ML estimates for real and hypothetical materials (not calculations).

With ML-r2SCAN+rVV10, we obtain for Fm-3m Al(111) on Fm-3m PoO2(111) (remark: this method failed a lab check) a work of separation of 2.40 J/m².
With ML-r2SCAN+rVV10, we obtain for a CoGa(110)/CoPt(101) junction (remark: this method failed a lab check) a work of separation of 3.97 J/m².
With ML-r2SCAN+rVV10, we obtain for an YPtSb(110)/BeSiN2(010) junction (remark: this method failed a lab check) a work of separation of 1.57 J/m².
Calculations on a LiTl(110)/Cu2O(110) junction with ML-r2SCAN+rVV10 (remark: this method failed a lab check) yield a work of separation of 1.87 J/m².
With ML-r2SCAN+rVV10, we obtain for a Ba2BiSbO6(01-12)/K2Te(110) junction, fit 3 (remark: this method failed a lab check) a work of separation of 0.57 J/m².
With ML-r2SCAN+rVV10, we obtain for an Ir(111)/monoclinic MoO2(10-1) junction (remark: this method failed a lab check) a work of separation of 2.37 J/m².
Calculations on Pnma MoGe2(100) on P31c Si3N4(10-10) with ML-r2SCAN+rVV10 (remark: this method failed a lab check) yield a work of separation of 2.20 J/m².
Calculations on a Pd(100)/Sr3Sn2O7(100) junction with ML-r2SCAN+rVV10 (remark: this method failed a lab check) yield a work of separation of 1.15 J/m².